| Crystal | Symmetry | Case | Functional | Remark | Result |
|---|---|---|---|---|---|
| film of Al₂Ti₂O₇ on SiGe | - | - | ML-r²SCAN with hybrid band edges | a learned potential made the glass; this method failed a lab check | E_c(insulator) - E_c(semiconductor) 0.88 eV |
| Ca₃GdTi₄O₁₂ | P2₁/m | - | ML-r²SCAN+U | - | G-modulus 101 GPa |
| ScSb₃Te₆ | R-3m | Iᵢ, growth conditions giving the lowest defect formation energy | ML-r²SCAN+rVV10 with HSE06 band edges | further charges may be stable | defect formation energy with E_F halfway between the VBM and CBM 2.67 eV |
| Ba0.5Pb0.5TiO3/SrSnO3 on Sr0.5Ca0.5GeO3(001) | - | - | an ML model of a dielectric-dependent hybrid with spin–orbit coupling | this method failed a lab check | E_c(second layer) - E_c(first layer) 0.70 eV |
| Mg2SiO4 | Pnma | N on O's site, in the growth that favours it most | ML-r²SCAN with HSE06 band edges | further charges may be stable | defect formation energy with E_F halfway between the VBM and CBM 2.10 eV |
| Li₄GaPaO₆ | C2 | - | ML-r²SCAN+U | - | m_h* 2.32 mₑ |
| Sr₃MoN₄ | C2/c | temperature: 300 | ML-r²SCAN+rVV10 | - | isotope-pure κ_ph at room temperature, averaged over directions (BTE, r2SCAN) 1.89 W/m-K |
| YAgW2O8 | C2/m | - | ML-DFT (r2SCAN) | - | m_h* 4.1 mₑ |
| NiGaTaO₅ | C2/c | Ga_Ni | ML-r²SCAN with HSE06 band edges | further charges may be stable | transition level ε(-1/0) measured from the VBM 3.82 eV |
| LaYO₃(100) (Pnma)/FeSi(100) (P2₁3) | - | - | ML-r²SCAN+rVV10 with HSE06 band edges | - | E_v(film) - E_v(substrate) -2.75 eV |
| AlZn | Cmcm | - | ML-DFT (r2SCAN) | - | intrinsic resistivity at 300 K 5.3 uOhm cm |
| La₀.₅Bi₀.₅Al₀.₂₅Sc₀.₇₅O₃/LaScO₃, coherently strained to (001)-oriented SrTiO₃ | - | - | an ML model of a dielectric-dependent hybrid with spin–orbit coupling | this method failed a lab check | E_v(first layer) - E_v(second layer) 0.83 eV |